ML estimates for real and hypothetical materials (not first-principles results).

ML-r²SCAN+rVV10 run on CCd (Pmma) finished: modulus of rigidity (G) = 40.4 GPa
ML-DFT (r2SCAN) run on SrPt2PbO4 (P-1) finished: predicted bandgap = 0.44 eV
ML-hybrid DFT (HSE06) run on Dy2OSe2 (Pnma) (remark: 4f levels left out) finished: predicted bandgap = 2.49 eV
ML-DFT (r2SCAN) run on Y6BiO12 (R-3), neutral vacant O site, in the oxygen-rich limit finished: E_form = -0.03 eV